Rough figures, taken from calculations and perturbed at random.

The table lists the approximate r2SCAN meta-GGA E(dopant in AlN) − E(dopant in GaN) for AlN on (0001) GaN with Se substitution for N at the interface (at a coverage of 2.85 × 10¹⁴ atoms cm⁻²) as 0.92 eV.
For AlN on (0001) GaN with Sb substitution for N at the interface (at a coverage of 2.85 × 10¹⁴ atoms cm⁻²), approximate r2SCAN meta-GGA gives the E(dopant in AlN) − E(dopant in GaN) as about 2.0 eV.
The transfer energy from bulk Ge to bulk Si0.5Ge0.5 that approximate HSE06 hybrid DFT assigns to Si0.5Ge0.5 on Ge(001) with a substitutional P impurity (Ge or Si site) at the interface (at a coverage of 1.55 × 10¹⁴ atoms cm⁻²) (remark: the alloy is an ordered stand-in) is about -0.4 eV.
The short answer is that the approximate HSE06 hybrid DFT E(dopant in Al0.25Ga0.75N) − E(dopant in GaN) for Al0.25Ga0.75N on (0001) GaN with Bi substitution for N at the interface (at a coverage of 2.85 × 10¹⁴ atoms cm⁻²) is 0.44 eV.
The approximate r2SCAN meta-GGA number for the E(dopant in Al0.25Ga0.75N) − E(dopant in GaN) of a substitutional Sn impurity (Al or Ga site) at the Al0.25Ga0.75N/GaN(0001) interface (at a coverage of 2.85 × 10¹⁴ atoms cm⁻²) is about 0.06 eV.
Estimated E(solute in Ge) − E(solute in Si0.25Ge0.75) for H in an interfacial interstitial site of the Ge-on-Si0.25Ge0.75(001) heterostructure (at a coverage of 1.59 × 10¹⁴ atoms cm⁻²) (remark: the alloy is an ordered stand-in) (approximate HSE06 hybrid DFT): 0.25 eV.
Next is Pb in place of Ge or Si at the interface of Ge on Si0.25Ge0.75(001) (1.59×10¹⁴ per cm²) (remark: the alloy is an ordered stand-in), where approximate HSE06 hybrid DFT puts the E(solute in Ge) − E(solute in Si0.25Ge0.75) at about -0.1 eV.
When N substituting for Ge or Si at the Si0.75Ge0.25/Si(110) heterointerface (at a coverage of 1.19 × 10¹⁴ atoms cm⁻²) (remark: another sort of site lies lower; the alloy is an ordered stand-in) is treated with approximate r2SCAN meta-GGA, the transfer energy from bulk Si to bulk Si0.75Ge0.25 is -0.24 eV.
For Te in place of Ge or Si at the interface of Si0.5Ge0.5 on Si(111) (1.95×10¹⁴ per cm²) (remark: the alloy is an ordered stand-in), the approximate r2SCAN meta-GGA transfer energy from bulk Si to bulk Si0.5Ge0.5 is about -0.03 eV.
At the approximate HSE06 hybrid DFT level, the transfer energy from bulk Si to bulk Si0.5Ge0.5 for Cu as an interstitial at the interface of Si0.5Ge0.5 on Si(111) (1.95×10¹⁴ per cm²) (remark: another sort of site lies lower; the alloy is an ordered stand-in) is about 0.2 eV.
What does approximate r2SCAN meta-GGA give for the transfer energy from bulk Si to bulk Si0.75Ge0.25 of Cl as an interstitial at the interface of Si0.75Ge0.25 on Si(001) (1.69×10¹⁴ per cm²) (remark: the alloy is an ordered stand-in)? -0.08 eV.
Entry for Bi substituting for Ge or Si at the Ge/Si(001) heterointerface (at a coverage of 1.69 × 10¹⁴ atoms cm⁻²): approximate HSE06 hybrid DFT transfer energy from bulk Si to bulk Ge = -0.03 eV.
Going by approximate r2SCAN meta-GGA, the E(dopant in In0.5Al0.5As) − E(dopant in In0.5Ga0.5As) for Sn in place of Al, Ga or In at the interface of In0.5Al0.5As on In0.5Ga0.5As(001) (1.44×10¹⁴ per cm²) should be about 0.2 eV.
Within the approximate HSE06 hybrid DFT approximation, the transfer energy from bulk Si to bulk Ge for Tl substituting for Ge or Si at the Ge/Si(110) heterointerface (at a coverage of 1.59 × 10¹⁴ atoms cm⁻²) takes the value about -0.35 eV.
